Estimates, from a fitted model

For each compound: ML-estimated lattice constant c [ångströms]; ML-estimated volume modulus [GPa]; ML-estimated thermal expansion coefficient [ppm/K]; ML-estimated shear modulus [GPa]
Sc2B2W (P4/mbm): 4.031 178 7.4 117
BiAu2O4F (P3_2): 7.32 81 12 27.8
EuCuPS (P4/nmm): 10.49 67 14 38.4
Zn3MgV2O9 (P-3m1): 8.11 113 10 48.4
BaCo2O4 (I41/amd): 8.32 102 9 36.4
CsMgSb (P4/nmm): 8.52 20.2 24 13.3
NaYMo3O8 (P3m1): 9.32 152 9 72
Ba0.4Ca0.3Sr0.3MoO2S2 (I41/a): 12.78 45.0 13 20.8